# Surrogate-model predictions for possibly hypothetical materials (not calculations)

a PbHfO<sub>3</sub>/Sr<sub>x</sub>Pb<sub>1−x</sub>TiO<sub>3</sub> (x = 0.5) heterostructure (substrate: PrScO<sub>3</sub>(001)) was studied in an ML model of a dielectric-dependent hybrid+SOC (remark: this method failed a lab check), where its band offset CBM(second layer) − CBM(first layer) equals -0.67 eV.
Within an ML model of a dielectric-dependent hybrid+SOC, PbTiO3/AgNbO3 on CaTiO3(001) (remark: this method failed a lab check) is found to have a band offset CBM(second layer) − CBM(first layer) of -0.54 eV.
Within an ML model of a dielectric-dependent hybrid+SOC, an AgTaO<sub>3</sub>/PbSn<sub>x</sub>Ti<sub>1−x</sub>O<sub>3</sub> (x = 0.75) heterostructure (substrate: LaScO<sub>3</sub>(001)) (remark: this method failed a lab check) is found to have a band offset CBM(second layer) − CBM(first layer) of 0.20 eV.
Within an ML model of a dielectric-dependent hybrid+SOC, an YInO<sub>3</sub>/Ba<sub>x</sub>Sr<sub>1−x</sub>TiO<sub>3</sub> (x = 0.5) heterostructure (substrate: Y<sub>0.5</sub>Bi<sub>0.5</sub>ScO<sub>3</sub>(001)) (remark: this method failed a lab check) is found to have a band offset CBM(second layer) − CBM(first layer) of -1.42 eV.
Within an ML model of a dielectric-dependent hybrid+SOC, β-Al0.5In0.5GaO3/β-Al0.5Ga1.5O3 on β-Ga2O3(001) (remark: this method failed a lab check) is found to have a band offset CBM(second layer) − CBM(first layer) of 0.41 eV.
SrSnO3/LaAl0.5Sc0.5O3 on KTaO3(001) was studied in an ML model of a dielectric-dependent hybrid+SOC (remark: this method failed a lab check), where its band offset CBM(second layer) − CBM(first layer) equals 2.48 eV.
Within an ML model of a dielectric-dependent hybrid+SOC, a β-AlGaO<sub>3</sub>/β-Al<sub>0.25</sub>In<sub>0.25</sub>Ga<sub>1.5</sub>O<sub>3</sub> heterostructure (substrate: β-Al<sub>0.25</sub>In<sub>0.5</sub>Ga<sub>1.25</sub>O<sub>3</sub>(010)) (remark: this method failed a lab check) is found to have a band offset CBM(second layer) − CBM(first layer) of -0.95 eV.
a SrTi<sub>x</sub>Ge<sub>1−x</sub>O<sub>3</sub> (x = 0.25)/PbSnO<sub>3</sub> heterostructure (substrate: Sr<sub>0.5</sub>Pb<sub>0.5</sub>TiO<sub>3</sub>(001)) was studied in an ML model of a dielectric-dependent hybrid+SOC (remark: this method failed a lab check), where its band offset CBM(second layer) − CBM(first layer) equals -0.39 eV.
a SrTiO<sub>3</sub>/YLuO<sub>3</sub> heterostructure (substrate: SrTiO<sub>3</sub>(001)) was studied in an ML model of a dielectric-dependent hybrid+SOC (remark: this method failed a lab check), where its band offset CBM(second layer) − CBM(first layer) equals 3.23 eV.
Within an ML model of a dielectric-dependent hybrid+SOC, β-AlIn0.5Ga0.5O3/β-Al1.5In0.5O3 on β-Al0.25Ga1.75O3(001) (remark: this method failed a lab check) is found to have a band offset CBM(second layer) − CBM(first layer) of 0.71 eV.
Ca0.5Pb0.5SnO3/Ba0.5Ca0.5Zr0.25Hf0.75O3 on KTaO3(001) was studied in an ML model of a dielectric-dependent hybrid+SOC (remark: this method failed a lab check), where its band offset CBM(second layer) − CBM(first layer) equals 1.27 eV.
Within an ML model of a dielectric-dependent hybrid+SOC, the junction between BaHfxTi1−xO3 (x = 0.75) and BiAlxSc1−xO3 (x = 0.25), strained to PrScO3 (001) (remark: this method failed a lab check) is found to have a band offset CBM(second layer) − CBM(first layer) of -0.15 eV.